Compound & Space group & System & Theory & Surface energy per unit area [J/m²] \\
\hline
AgGa$_{3}$ & #115 & (211) surface plane & ML-DFT (r2SCAN) & 0.59 \\
NaLiV$_{2}$O$_{6}$ & #15 & (010) surface plane & ML-DFT (r2SCAN) & 0.40 \\
Cr2GeIr4O13 & Cc & (110) surface & ML-r2SCAN+U & 1.78 \\
TiGe$_{3}$O$_{8}$ & #113 & (110) surface plane & ML-DFT (r2SCAN) & 0.98 \\